C4H6HgN8S2 (P21/c) / ML-r²SCAN+rVV10 / electron effective mass: 3.0 m₀
NaLiIn2P4 (Pm) / ML-r²SCAN+rVV10 / electron effective mass: 0.35 m₀
BaLa2SnO6 (R3) / ML-DFT (r2SCAN) / electron effective mass: 0.53 m₀
Sr2Hf3Ge3Te13S (P2_1) / ML-r²SCAN+rVV10 / electron effective mass: 0.54 m₀
KSF5 (Cc) / ML-DFT (r2SCAN) / electron effective mass: 3.5 m₀
RbCu2AuS2 (C2/m) / ML-r²SCAN+rVV10 / electron effective mass: 0.42 m₀
Cs3PdPb2Br3Cl6 (P-1) / ML-r²SCAN+rVV10 / electron effective mass: 1.72 m₀
KCrP2SeS6 (P1) / ML-r²SCAN+rVV10 / electron effective mass: 5.8 m₀
Y3Mo2O10 (P2_13) / ML-DFT (r2SCAN) / electron effective mass: 14.4 m₀
Hf3Zn2Ru2W6O31 (P21/c) / ML-DFT (r2SCAN) / electron effective mass: 7.3 m₀
PdF4 (I4_1/a) / ML-r²SCAN+U / electron effective mass: 4.7 m₀
Cs7YSiHg3S10 (P1) / ML-r²SCAN+rVV10 / electron effective mass: 0.60 m₀